Output of a DFT surrogate for possibly hypothetical materials (not calculations):

compound  symmetry  system  functional  remark  result
C2Li2  Cmce  -  ML-DFT (r2SCAN)  -  G-modulus 29.9 GPa
melt-quenched amorphous S64Se12Si24  -  -  ML-r²SCAN+D3  a learned potential made the glass  predicted band gap (tail states excluded) 2.71 eV
BiLa3Te6(110) surface  Cmc21  -  ML-DFT (r2SCAN)  -  surface energy per unit area 0.33 J m⁻²
Sb4As3Se  Pm  -  ML-DFT (r2SCAN)  -  bulk modulus B 34.4 GPa
a-B27Co3Fe70  -  -  ML-DFT (r2SCAN)  a learned potential made the glass; the modulus is about 15% above a fully relaxed glass's  Young's modulus E 195 GPa
KNaThCl6  P-31c  (3-1-21) surface, from the bulk band edges  ML-hybrid DFT (HSE06)  -  VBM depth below vacuum 8.77 eV
IrH4Co(HCSe2)Cl2  C2/c  -  ML-r²SCAN+U+rVV10 and HSE06  -  static εr 6.00
LaBi3Pt4O12  P1  -  ML-r²SCAN+U  -  electron band mass 1.51 mₑ
WN(10-12) (P-6m2)/SrBr2(001) (P4/n) interface  -  -  ML-r²SCAN+rVV10 with HSE06 band edges  this method failed a lab check  Schottky barrier Φn 1.71 eV
Sc3W on amorphous HfSiO4  -  -  ML-DFT (r2SCAN)  a learned potential made the glass; this method failed a lab check  EWF 3.72 eV
Au(001) bonded to B2O3(01−11) (trigonal boria structure)  -  -  ML-r²SCAN+rVV10 with HSE06 band edges  -  Schottky barrier Φn 3.67 eV
AgCl2Na  R-3m  -  ML-HSEsol  -  static εr 8.0